Machine-learning estimates, not calculations

monoclinic HfO2, F_O-Li_i pair / surrogate HSE06 (remark: shallow levels aren't counted) / location of ε(+2/0) above the valence band edge: 5.02 eV
4H-SiC in P63mc, Ca on the Si site next to substitutional Sn on the C sublattice / ML-estimated HSE06 / binding energy of the 0 complex: 1.93 eV
beta-Ga2O3, Mg_Ga-Ga_i complex / surrogate HSE06 / neutral complex dissociation energy: 4.17 eV